# Learned estimates of DFT results for real and hypothetical materials (not calculations)

Q: What does ML-r2SCAN+rVV10 give for Sn6PoSe5 (P1)?
A: The lower limit of lattice thermal conductivity is 0.37 W/m-K.

Q: What does ML-r2SCAN+U give for MnHfSnO6 (P42nm)?
A: The lower limit of lattice thermal conductivity is 1.6 W/m-K.

Task: estimate the ML-r2SCAN+U result for AgCdFeO4 (C2/m).
Answer: lower limit of lattice thermal conductivity 0.9 W/m-K

Q: What does ML-r2SCAN+rVV10 give for K6AlGaGe2Sb4 (P21/m)?
A: The lower limit of lattice thermal conductivity is 0.36 W/m-K.

Q: What does ML-r²SCAN give for Cs2S (cesium sulfide) (R-3c)?
A: The lower limit of lattice thermal conductivity is 0.23 W/m-K.

Q: What does ML-r²SCAN give for PbGaZn4 (F-43m) (remark: probably metallic, and in good metals electrons carry most of the heat)?
A: The lower limit of lattice thermal conductivity is 0.40 W/m-K.

Task: estimate the ML-r²SCAN result for Ca2V3Cu2AsO14 (P21/c).
Answer: lower limit of lattice thermal conductivity 1.3 W/m-K

Q: What does ML-r2SCAN+rVV10 give for C16H12GaN8 (C2/c)?
A: The lower limit of lattice thermal conductivity is 0.78 W/m-K.